## LaYSe$_{3}$ (lanthanum yttrium selenide) (Ibca), (111) facet
ML-r²SCAN results
IP: 5.58 eV

## Cd$_{2}$MgTe$_{3}$ (cadmium magnesium telluride) (Cc), (010) facet
ML-r2SCAN+rVV10 results
IP: 5.79 eV

## LiAg$_{7}$Al$_{8}$O$_{16}$ (lithium silver aluminum oxide) (P1), (21-1) facet
ML-r²SCAN results
IP: 5.63 eV

## Bi$_{3}$AsS$_{3}$(001) slab (P2$_{1}$/m)
ML-r²SCAN results
IP: 5.28 eV

## CsOCN(010) slab (Pnma)
ML-r²SCAN results
IP: 5.40 eV

## Li$_{3}$Ca$_{2}$MgSb$_{3}$ (lithium calcium magnesium antimonide) (R-3m), (0001) facet
ML-r²SCAN results
IP: 3.42 eV

## YTaF8 (C2/c), (110) surface
ML-r2SCAN+rVV10 results
IP: 10.27 eV

## Cs$_{2}$Co$_{3}$S$_{4}$ (cesium cobalt sulfide) (Ibam), (130) facet
ML-r2SCAN+D4 results
IP: 3.80 eV